Estimated by a model fitted to DFT

Crystal & Functional & Remark & Work of separation [J m-2] \\
\hline
film of cubic Si(100) on fluorite ThO2(110) & ML-estimated r2SCAN+rVV10 & - & 1.38 \\
film of cubic Ge(111) on tetragonal Sr4As2O(001) & ML-estimated r2SCAN+rVV10 & - & 1.01 \\
I4/mcm Ir3Si(101) on P63/mmc Ti2AlC(0001) & ML-estimated r2SCAN+rVV10 & - & 6.28 \\
Fm-3m ErSb(100) on F-43m GaAs(100) & ML-estimated r2SCAN+rVV10 & this method failed a lab check: work of separation & 0.89 \\
Ca(111) on CoSi2(111) (fluorite structure) & ML-estimated r2SCAN+rVV10 & this method has passed no lab check, and failed one on pairs that react & 2.88 \\
film of orthorhombic NbB(010) on cubic KCl(100) & ML-estimated r2SCAN+rVV10 & this method failed a lab check: work of separation & 0.38 \\
P4/mbm V3B2(100) on C2/c LuNbO4(110) & ML-estimated r2SCAN+rVV10 & this method failed a lab check: work of separation & 2.01 \\
film of hexagonal LaGa2(0001) on cubic SrS(100) & ML-estimated r2SCAN+rVV10 & this method failed a lab check: work of separation & 0.73 \\
film of tetragonal PdHg(111) on α-Th(100) & ML-estimated r2SCAN+rVV10 & - & 3.24 \\
film of face-centered cubic Ag(111) on α-Ti3AlC2(0001) & ML-estimated r2SCAN+rVV10 & - & 3.27 \\
Fm-3m Pd(100) on Pnma IrSi(011) & ML-estimated r2SCAN+rVV10 & - & 3.72 \\
film of tetragonal Ta2Ni(110) on rhombohedral Ga2O3(0001) & ML-estimated r2SCAN+rVV10 & this method failed a lab check: work of separation & 4.05 \\
P63/mmc Pm(0001) on Pm-3m MgAu(100) & ML-estimated r2SCAN+rVV10 & - & 2.63 \\
film of tetragonal Ni2B(211) on hcp Os(0001) & ML-estimated r2SCAN+rVV10 & - & 5.15 \\
film of orthorhombic Ru4Si3(001) on tetragonal BaS3(100) & ML-estimated r2SCAN+rVV10 & this method failed a lab check: work of separation & 1.79 \\
Pm-3m YbHg(110) on P4/nmm ZrSiS(001) & ML-estimated r2SCAN+rVV10 & - & 1.44 \\